All results below come from a machine-learned surrogate that estimates what the named method would give; none is a calculation or measurement. Some random noise has been added.

Question: For a vacant La site in the first coordination shell of substitutional Fe on the La site in hexagonal La2O3, what is the binding energy (drop in energy from two distant neutral defects to one neutral pair) in surrogate HSE06? Answer: about 0.8 eV.
This section concerns one Au atom in an interstitial position paired with an empty Zr lattice site at nearest-neighbour distance in monoclinic ZrO2, whose pair binding energy (energy of the isolated neutral defects minus that of the neutral pair) in surrogate HSE06 is 6.43 eV.
The surrogate HSE06 prediction for the defect-pair binding energy (all species neutral, positive for attraction) of the C interstitial paired with interstitial vanadium at nearest-neighbour distance in 4H-SiC is 2.35 eV.
With the surrogate HSE06 functional, the binding energy (neutral pair relative to its separate neutral parts, positive if bound) for the Mn_Sr substitutional defect with the S_O substitutional defect as its nearest neighbour in tetragonal SrTiO3 works out to 0.9 eV.
The neutral binding energy (referenced to the two isolated neutral defects, positive if pairing is favoured) for the V_C defect with Na on the Si sublattice as its nearest neighbour in 3C-SiC, according to surrogate HSE06, is 4.5 eV.
For the defect-defect binding energy of a pair of adjacent defects in bixbyite In2O3 comprising the P-on-In substitution and Re at a site normally held by In (remark: all defects neutral), surrogate HSE06 yields -0.8 eV.
Surrogate HSE06 predicts the defect binding energy (pair and separate parts all uncharged, positive means bound) for an interstitial Li atom as a nearest neighbour of an extra Ti atom between lattice sites in C to be 2.97 eV.
The binding energy obtained with surrogate HSE06 for the nearest-neighbour pair of a single F interstitial and vanadium on the W sublattice in WSe2 (P63/mmc) (remark: all defects neutral) is 0.72 eV.
If surrogate HSE06 is used for an interstitial O atom immediately neighbouring Ni at a site normally held by B in zinc-blende BAs, the resulting pair dissociation energy (energy needed to split the neutral pair into isolated neutral defects) is 0.6 eV.
Surrogate HSE06 predicts the neutral-pair binding energy for GaN (P63mc) containing substitutional Sb on the N site and one P atom in place of a host N atom as nearest neighbours to be about 0.0 eV.
Surrogate HSE06 puts the defect-pair binding energy for the Br-on-O substitution and Sc on the Ge sublattice on neighbouring sites in rutile GeO2 (remark: all defects neutral) at 3.25 eV.
[surrogate HSE06] The pairing energy (isolated neutral defects minus neutral pair, positive if bound) for Cl at a site normally held by O and a single O interstitial in adjacent positions in the TiO2 (P42/mnm) lattice is 1.9 eV.
System: an extra H atom between lattice sites paired with one Li atom in place of a host Cu atom at nearest-neighbour distance in cuprite Cu2O; functional: surrogate HSE06; binding energy (separated minus paired, all defects neutral): about 0.9 eV.
We consider the nearest-neighbour pair of vanadium at a site normally held by Ti and an interstitial Ti atom in anatase TiO2, for which the surrogate HSE06 neutral complex binding energy is about 0.96 eV.
The entry for one Ge atom in place of a host Be atom immediately neighbouring a single W interstitial in wurtzite BeO records the surrogate HSE06 pair dissociation energy (energy needed to split the neutral pair into isolated neutral defects) as about -0.1 eV.
